| formula | space group | method | electron effective mass m* [mₑ] |
|---|---|---|---|
| BeLaCsF$_6$ | P4$_2$/mmc | ML-r²SCAN | 24.4 |